# Estimates from a network trained on simulations for materials that may not exist (not simulated directly)

Q: What does ML-DFT (r2SCAN) give for amorphous SiO2/HfO2 with an oxide layer of Al, at 10.9×10¹⁴ cations/cm² (remark: a learned potential made the glass; this method failed a lab check; the HfO2 is largely crystalline)?
A: The threshold voltage shift ΔV_th is 0.200 V.

Task: estimate the ML-DFT (r2SCAN) result for the (21-31) surface of ThAl5 (P6/mmm).
Answer: surface energy per unit area 1.11 J m-2

Q: What does ML-DFT (r2SCAN) give for Ba6SrPtSn8O24 (Amm2)?
A: The formation enthalpy is -2.29 eV per atom.

Task: estimate the ML-r2SCAN+rVV10 result for a-Ge–Se–S (8 at.% Ge, 49 at.% Se and 43 at.% S) (remark: a learned potential made the glass).
Answer: E_form 0.03 eV per atom

Task: estimate the ML-r2SCAN+U result for triclinic Mn5Sn(PO4)6 (P1).
Answer: average electron effective mass 2.65 m₀

Task: estimate the ML-hybrid DFT (HSE06) result for Fr4Li2Ga8SbAs9 (C2/m).
Answer: optical permittivity ε_opt 9.4

Task: estimate the ML-r2SCAN+U result for the tetragonal Na6Mn7OF18 (101) surface (P42/nmc) (from the bulk band edges).
Answer: E_vac − E_VBM 4.61 eV

Q: What does ML-DFT (r2SCAN) give for amorphous Na79W21 oxide (remark: a learned potential made the glass)?
A: The dielectric constant κ (static) is 8.7.

Q: What does ML-DFT (r2SCAN) give for orthorhombic TmNi6Si4 (Fmm2)?
A: The bulk modulus K is 183 GPa.

Q: What does ML-r2SCAN+rVV10 with HSE06 band edges give for ML WSi2N4 supported on NiSi2(111) (remark: this method failed a lab check)?
A: The Φ_Bn is 1.47 eV.

Q: What does ML-DFT (r2SCAN) give for hexagonal NaTaB4 (P6/mmm)?
A: The formation enthalpy is -0.43 eV per atom.

Q: What does ML-hybrid DFT (HSE06) give for triclinic Ti8SnB16O47 (P1)?
A: The estimated band gap is 3.67 eV.

Task: estimate the ML-r2SCAN+rVV10 with HSE06 band edges result for Fm-3m SrTe(100) on P63mc CdSe(10-10).
Answer: VBO (film relative to the substrate) 0.42 eV

Task: estimate the ML-DFT (r2SCAN) result for the neutral point defect V_{In} in tetragonal Er2Cu2In (P4/mbm) (μ_In at the In-rich limit).
Answer: energy of formation 2.52 eV

Task: estimate the ML-hybrid DFT (HSE06) result for the trigonal BaMg2MnH8 (10-10) surface (P-3m1) (from the bulk band edges).
Answer: E_vac − E_VBM 4.39 eV

Q: What does an ML model of a dielectric-dependent hybrid+SOC give for SrHf0.25Sn0.75O3/PbHfO3, coherently strained to (001)-oriented KNbO3 (remark: this method failed a lab check)?
A: The CBO (second layer relative to the first layer) is -1.02 eV.

Task: estimate the ML-hybrid DFT (HSE06) result for tetragonal GaSi2Sb (I-42d).
Answer: estimated band gap 0.83 eV

Task: estimate the ML-DFT (r2SCAN) result for cubic NaMgP (F-43m).
Answer: directionally averaged lattice thermal conductivity κ_l at 300 K for a monoisotopic composition (Peierls–Boltzmann equation, r2SCAN) 7.5 W/m·K

Task: estimate the ML-DFT (r2SCAN) result for the tetragonal Rb2PtCl2F4 (101) surface (I4/mmm).
Answer: E_vac − E_VBM 6.55 eV

Task: estimate the ML-DFT (r2SCAN) result for the tetragonal NiZnAs (001) surface (P-42m).
Answer: surface energy per unit area 0.87 J m-2

Q: What does ML-DFT (r2SCAN) give for a-Ge–Te–Se (21 at.% Ge, 53 at.% Te and 26 at.% Se) (remark: a learned potential made the glass)?
A: The dielectric constant κ (static) is 18.3.

Q: What does ML-DFT (r2SCAN) give for AlO2 (I4/mmm)?
A: The optical permittivity ε_opt is 3.15.

Task: estimate the ML-DFT (r2SCAN) result for monoclinic Pd8Al2B (C2/m).
Answer: bulk modulus K 171 GPa

Task: estimate the ML-DFT (r2SCAN) result for Mn dissolved in Ag at 550 K.
Answer: Gibbs energy of GB segregation -0.01 eV